# Predictions of a model fitted to DFT for real and hypothetical materials (not simulated directly)

ML-r2SCAN+U gives TbMnO3 in Pnma (at 300 K) a lattice thermal conductivity κl in the absence of isotopic disorder of 5.9 W m-1 K-1.

ML-r2SCAN predicts that Ca₁₅Gd₅YTi₆N₂₄ in Cc (at 300 K) has a lattice thermal conductivity κl in the absence of isotopic disorder of 2.80 W m-1 K-1.

ML-r2SCAN gives La₂Ti₄ZnCuO₁₃ in P1 (at 300 K) a lattice thermal conductivity κl in the absence of isotopic disorder of 2.66 W m-1 K-1.

ML-r2SCAN+U gives La₄Y₂Ti₆O₂₁ in C2 (at 300 K) a lattice thermal conductivity κl in the absence of isotopic disorder of 2.18 W m-1 K-1.

ML-r2SCAN+rVV10 predicts that GaIn4Sb5 in I-4 (temperature: 300) has a Tr(κL)/3 of the isotopically pure material at 300 K (BTE, r2SCAN functional) of 11.8 W m-1 K-1.

ML-r2SCAN+rVV10 predicts that SrCa₂SbP in P1 (temperature: 300) has a Tr(κL)/3 of the isotopically pure material at 300 K (BTE, r2SCAN functional) of 1.65 W m-1 K-1.

ML-r2SCAN+rVV10 predicts that SbBe2GaSe4 in I-4 (temperature: 300) has a Tr(κL)/3 of the isotopically pure material at 300 K (BTE, r2SCAN functional) of 8.6 W m-1 K-1.

ML-r2SCAN predicts that Sr₃Ni₃(TeO₆)(PO₄)₂ in P321 (at 300 K) has a lattice thermal conductivity κl in the absence of isotopic disorder of 1.21 W m-1 K-1.

ML-r2SCAN+rVV10 predicts that Pb₇GeTe₈ in Fm3̄m (at 300 K) has a lattice thermal conductivity κl in the absence of isotopic disorder of 0.95 W m-1 K-1.

ML-r2SCAN+rVV10 gives BaAl₄Cr₂In₂S₁₄ in P1̄ (at 300 K) a lattice thermal conductivity κl in the absence of isotopic disorder of 1.29 W m-1 K-1.

ML-r2SCAN+U gives La₂SnFeO₆ in P6₃mc (at 300 K) a lattice thermal conductivity κl in the absence of isotopic disorder of 2.81 W m-1 K-1.

ML-r2SCAN+rVV10 gives Ba2SrGa2As4 in C2/m (temperature: 300) a Tr(κL)/3 of the isotopically pure material at 300 K (BTE, r2SCAN functional) of 1.89 W m-1 K-1.

ML-r2SCAN+rVV10 gives BSe in Cmc21 a Tr(κL)/3 of the isotopically pure material at 300 K (BTE, r2SCAN functional) of 85 W m-1 K-1.

ML-r2SCAN gives NaYCr2O8 in I-4m2 (at 300 K) a lattice thermal conductivity κl in the absence of isotopic disorder of 2.90 W m-1 K-1.

ML-r2SCAN+U predicts that Ti₂Cr₄CoCuN₁₂ in P6₃ (at 300 K) has a lattice thermal conductivity κl in the absence of isotopic disorder of 11.3 W m-1 K-1.

ML-r2SCAN gives Pr₂ZrS₅ in Pnma (at 300 K) a lattice thermal conductivity κl in the absence of isotopic disorder of 2.75 W m-1 K-1.